These calculated values have been blurred a little, so none is exact.

The approximate HSE06 + SOC functional places the hole barrier from the first layer into the second for the Si0.53125Ge0.4375Sn0.03125–Ge1−xSnx (x = 0.03125) heterointerface on a (001) Ge substrate at about -0.25 eV.
The hole barrier from the first layer into the second obtained with approximate HSE06 + SOC for the ZnS1−xTex (x = 0.5)–MgS heterointerface on a (001) GaAs substrate is 2.06 eV.
Going by approximate HSE06 + SOC, the hole barrier from the first layer into the second for the Si–Si1−xGex (x = 0.71875) heterointerface on a (110) Si substrate should be about -0.47 eV.
Based on approximate HSE06 + SOC, the hole barrier from the first layer into the second for Hg0.25Zn0.75Te/CdSe0.4375Te0.5625 on Hg0.25Zn0.75Te(001) is estimated at 0.3 eV.
The hole barrier from the first layer into the second that approximate dielectric-dependent hybrid + SOC assigns to β-Al0.75In0.5Ga0.75O3/β-In0.25Ga1.75O3 on β-Ga2O3(001) (remark: this method failed a lab check: barrier for holes) is about -0.02 eV.
The value we adopt for the approximate HSE06 + SOC hole barrier from the first layer into the second of the AlAs1−xPx (x = 0.1875)–AlxGa1−xAs (x = 0.4375) heterointerface on a (110) GaAs substrate is about -0.50 eV.
If approximate dielectric-dependent hybrid + SOC is used for the β-Al0.75In0.5Ga0.75O3–β-(AlxGa1−x)2O3 (x = 0.125) heterointerface on a (010) β-Ga2O3 substrate (remark: this method failed a lab check: barrier for holes), the resulting hole barrier from the first layer into the second is 0.2 eV.
